Surrogate-model predictions

- ScAlN2(110) [wurtzite (10-10)]/TlBr(110) stack: ML-estimated r2SCAN+rVV10 work of separation 0.9 J/m²
- Pt3Ge2(100)/Ir(110) stack: ML-estimated r2SCAN+rVV10 work of separation 4.2 J/m²
- hexagonal C(0001)/CoPt(100) stack: ML-estimated r2SCAN+rVV10 work of separation 1.1 J/m²
- Pd(001) on Ta2C(01−12) (anti-CdI2 structure): ML-estimated r2SCAN+rVV10 (remark: this method has passed no lab check, and failed one on pairs that react) work of separation 4.5 J/m²
- YPd3(100)/LaSeF(10-14) stack: ML-estimated r2SCAN+rVV10 (remark: this method failed a lab check: work of separation) work of separation 1.7 J/m²
- P-6m2 ZrTe(11-20) on Fm-3m Pt(110): ML-estimated r2SCAN+rVV10 work of separation 3.9 J/m²
- P-6m2 MoP(0001) on P63mc CdSe(0001)A: ML-estimated r2SCAN+rVV10 (remark: this method failed a lab check: work of separation) work of separation 2.9 J/m²
- Cu3Au(111)/hexagonal MoS2(0001) stack: ML-estimated r2SCAN+rVV10 (remark: this method failed a lab check: work of separation) work of separation 0.9 J/m²
- HoS(100)/TiW(100) [bcc (100)] stack: ML-estimated r2SCAN+rVV10 work of separation 2.2 J/m²
- IrSi(011)/Ce(001) interface: ML-estimated r2SCAN+rVV10 (remark: this method has passed no lab check, and failed one on pairs that react) work of separation 3.7 J/m²
- LaVO4(010)/BaAu2P4(001) stack: ML-estimated r2SCAN+rVV10 work of separation 0.5 J/m²
- WN(0001)/CuGaSe2(103) stack: ML-estimated r2SCAN+rVV10 (remark: this method failed a lab check: work of separation) work of separation 2.7 J/m²
- VB2(10-11)/LaCu2(10-10) stack: ML-estimated r2SCAN+rVV10 work of separation 3.2 J/m²
- Pnma ZrPtGe(001) on C2/m As2Te3(100): ML-estimated r2SCAN+rVV10 (remark: this method failed a lab check: work of separation) work of separation 1.1 J/m²
- ZnCN2(110)/SrCl2(110) stack: ML-estimated r2SCAN+rVV10 work of separation 0.6 J/m²
- TiSb2(112)/CrB(021) stack: ML-estimated r2SCAN+rVV10 work of separation 3.9 J/m²
- YB4(100)/Ru(10-10) stack: ML-estimated r2SCAN+rVV10 work of separation 3.4 J/m²
- PtSe2(0001)/RbN3(100) stack: ML-estimated r2SCAN+rVV10 (remark: this method failed a lab check: work of separation) work of separation 0.3 J/m²
- ZrRu(111)/Bi2GeO5(100) stack: ML-estimated r2SCAN+rVV10 (remark: this method failed a lab check: work of separation) work of separation 2.9 J/m²
- Zr3Al3C5(0001)/PbSb2O6(11-20) stack: ML-estimated r2SCAN+rVV10 (remark: this method failed a lab check: work of separation) work of separation 3 J/m²
- BeO(10-10)/RbSmSe2(0001) stack: ML-estimated r2SCAN+rVV10 work of separation 0.2 J/m²
- Cu3Al(001)/TlBr(110) stack: ML-estimated r2SCAN+rVV10 (remark: this method failed a lab check: work of separation) work of separation 0.7 J/m²
- LaSn3(100)/BeS(100) stack: ML-estimated r2SCAN+rVV10 (remark: this method failed a lab check: work of separation) work of separation 1.5 J/m²
- Ti5Al2C3(0001)/zinc-blende BN(111)B stack: ML-estimated r2SCAN+rVV10 (remark: this method failed a lab check: work of separation) work of separation 4.1 J/m²